{"formula": "cubic Si(110)/tetragonal Hf5Te4(100)", "xc": "ML-r2SCAN+rVV10", "remark": "this method failed a lab check", "work of separation W_sep [J/m2]": 1.20}
{"formula": "cubic Sr3SnO(100)/orthorhombic Ta5B6(111)", "xc": "ML-r2SCAN+rVV10", "remark": "this method failed a lab check", "work of separation W_sep [J/m2]": 2.15}
{"formula": "body-centered tetragonal In(101)/MoSi2-type TaNi2(110)", "xc": "ML-r2SCAN+rVV10", "remark": "this method failed a lab check", "work of separation W_sep [J/m2]": 2.55}
{"formula": "Cmcm NiB(010) on R-3m Sb2Te2Se(0001)", "xc": "ML-r2SCAN+rVV10", "remark": "this method failed a lab check", "work of separation W_sep [J/m2]": 0.67}
{"formula": "tetragonal SnO2(100)/monoclinic Bi2In4S9(100)", "xc": "ML-r2SCAN+rVV10", "remark": "this method failed a lab check", "work of separation W_sep [J/m2]": 0.60}
{"formula": "cubic LaAlO3(100)/triclinic Te3SeO8(001)", "xc": "ML-r2SCAN+rVV10", "remark": "this method failed a lab check", "work of separation W_sep [J/m2]": 1.15}
{"formula": "tetragonal Ba4As2O(001)/InSe(0001) [P63/mmc]", "xc": "ML-r2SCAN+rVV10", "remark": "this method failed a lab check", "work of separation W_sep [J/m2]": 0.39}
{"formula": "cubic SrTiO3(100)/orthorhombic Al4CO4(010)", "xc": "ML-r2SCAN+rVV10", "remark": "this method failed a lab check", "work of separation W_sep [J/m2]": 1.26}
{"formula": "wolframite InNbO4(110)/α-SeO2(100)", "xc": "ML-r2SCAN+rVV10", "remark": "this method failed a lab check", "work of separation W_sep [J/m2]": 0.43}
{"formula": "tetragonal WSi2(110)/cubic IrP3(100)", "xc": "ML-r2SCAN+rVV10", "remark": "this method failed a lab check", "work of separation W_sep [J/m2]": 2.47}
{"formula": "orthorhombic TiSi(001)/orthorhombic Au2O3(100)", "xc": "ML-r2SCAN+rVV10", "remark": "this method failed a lab check", "work of separation W_sep [J/m2]": 5.46}
{"formula": "hexagonal Pt2B(0001)/L10 NbIr(110)", "xc": "ML-r2SCAN+rVV10", "remark": "this method failed a lab check", "work of separation W_sep [J/m2]": 4.72}
{"formula": "cubic ScAuSn(110)/hexagonal MoS2(0001)", "xc": "ML-r2SCAN+rVV10", "remark": "this method failed a lab check", "work of separation W_sep [J/m2]": 0.68}
{"formula": "tetragonal SrNb4O6(001)/cubic InAs(100)", "xc": "ML-r2SCAN+rVV10", "remark": "this method failed a lab check", "work of separation W_sep [J/m2]": 1.00}
{"formula": "cubic CeO2(110)/orthorhombic Y3Ge5(010), fit 3", "xc": "ML-r2SCAN+rVV10", "remark": "this method failed a lab check", "work of separation W_sep [J/m2]": 2.12}
{"formula": "cubic MgAl2O4(100)/β-In2S3(001)", "xc": "ML-r2SCAN+rVV10", "remark": "this method failed a lab check", "work of separation W_sep [J/m2]": 1.43}